A fitted model's guesses (not calculations).

ML WSSe (S side down) contacted by HfSiS was studied in ML-r2SCAN+rVV10, where its unrelaxed work of separation equals 0.3 J/m².

trigonal ScMnNiGe<sub>2</sub> (P-31m) was studied in ML-DFT (r2SCAN), where its shear modulus equals 59 GPa.